Estimates for ideal, clean interfaces

According to surrogate r²SCAN+rVV10, the thorium monoselenide (100) (Fm-3m)/cesium chloride (110) (Pm-3m) interface (remark: this method failed a lab check: work of separation) has an interface separation energy of 0.31 J/m².